Estimated by a model fitted to DFT

monoclinic HfO2 in P21/c, nearest-neighbor pair of Y replacing a Hf atom and substitutional Cu on the Hf sublattice by ML-predicted HSE06 → energy lowering upon pairing, Cu_Hf(-1) + Y_Hf(-1) → Cu_Hf–Y_Hf(-2) 0.24 eV
CdTe in F-43m, diffusing S interstitials in the +2 charge state, zinc-blende by estimated r2SCAN → migration barrier 0.65 eV
ZrO2 in P42/nmc, Mn migration by the interstitial mechanism, tetragonal, charge +3 by surrogate r2SCAN → energy barrier for diffusion (excluding formation) 1.93 eV
w-AlN, As substituting for Al paired with W in place of one Al atom by surrogate HSE06 (remark: shallow levels aren't counted) → energy of the +1/0 transition below the conduction band bottom 1.76 eV
wurtzite GaN, interstitial H atoms with charge -1 by estimated r2SCAN → diffusion barrier 1.65 eV
monoclinic Ga2O3, Mg on Ga's site next to Sc on Ga's site by ML-estimated HSE06 (remark: shallow levels aren't counted) → energy of the +1/0 transition below the conduction band bottom 3.73 eV
SiC in P63mc, vacancy-mediated O diffusion, 4H, on Si's site, paired with a vacancy of Si, charge +1 by ML-predicted HSE06 → migration barrier 7.68 eV
SiGe, ordered as zinc blende (the real alloy is random), first-neighbour pair formed by La on the Ge sublattice and an interstitial Ge atom by surrogate HSE06 → reaction energy gain for La_Ge(0) + Ge_i(+2) → La_Ge–Ge_i(+2) 1.01 eV
wurtzite ZnO in P63mc, Ge on Zn's site next to Zr on Zn's site by estimated HSE06 (remark: shallow levels aren't counted) → E_C − ε(+4/+2) 1.06 eV
alpha-quartz SiO2 in P3221, O vacancy paired with one Y atom in place of a host Si atom at nearest-neighbour distance by ML-estimated HSE06 → reaction energy gain for Y_Si(0) + v_O(+2) → Y_Si–v_O(+2) 3.01 eV
zinc-blende GaAs, nearest-neighbor pair of lanthanum in place of one gallium atom and iron replacing a gallium atom by surrogate HSE06 → fixed-charge binding energy (q = +1) 0.15 eV
diamond (C), Lu on C's site next to Mg on C's site by ML-predicted HSE06 (remark: shallow levels aren't counted) → 0/-1 level relative to the VBM 3.04 eV